Machine-learning estimates, not calculations

Crystal	Method	Remark	W$_{sep}$ [J m⁻²]
P21/m ZrTe3(001) on Pm-3m KNiF3(100)	ML-predicted r²SCAN+rVV10	this method failed a lab check: work of separation	0.45
Sr-terminated SrMoO$_3$(001) (cubic perovskite type)–Pb(001) interface	ML-predicted r²SCAN+rVV10	this method has passed no lab check, and failed one on pairs that react	0.7
cubic Ni(110)/tetragonal AlInAs$_2$(112) [zincblende (110)]	ML-predicted r²SCAN+rVV10	this method failed a lab check: work of separation	2.96
rhombohedral GaF$_3$(0001)/orthorhombic SrCaGe(001)	ML-predicted r²SCAN+rVV10	-	2.72
Pm-3m Ti3AlN(111) on R-3 Ba2BiSbO6(10-11)	ML-predicted r²SCAN+rVV10	this method failed a lab check: work of separation	2.85
monoclinic Cu$_2$GeS$_3$(010)/monoclinic Cu$_2$SnS$_3$(010)	ML-predicted r²SCAN+rVV10	-	1.31
orthorhombic ScGe$_2$(010)/tetragonal AlGaAs$_2$(100) [zincblende (110)]	ML-predicted r²SCAN+rVV10	this method failed a lab check: work of separation	1.53
hexagonal AuSn(10-10)/tetragonal BaNb$_7$O$_9$(001)	ML-predicted r²SCAN+rVV10	-	0.94